Estimated by a model fitted to DFT

## o-HfO$_{2}$ in #29, P$_\text{O}$–N$_\text{i}$ center
ML-HSE06 results
E$_{bind}$ ((P$_\text{O}$–N$_\text{i}$)[2-] from P$_\text{O}$[-] + N$_\text{i}$[-], positive = bound): 0.12 eV

## 4H-SiC in #186, Ba$_\text{C}$–Sc$_\text{Si}$ center
ML-predicted HSE06 results
E$_{bind}$ (neutral pair from neutral constituents, positive = bound): 2.25 eV